ML-r²SCAN+rVV10 gives Y4P3 [I-43d] an ε″ (interband, 0.5 eV) of 41.8.
ML-r2SCAN gives AlPt3 [I4/mcm] an ε″ (interband, 0.5 eV) of 42.8.
ML-r2SCAN gives Sc10Al2HgAu7 [P4/mmm] an ε″ (interband, 0.5 eV) of 72.
ML-r2SCAN gives Al4Pd3MgSr2 [P-4m2] an ε″ (interband, 0.5 eV) of 90.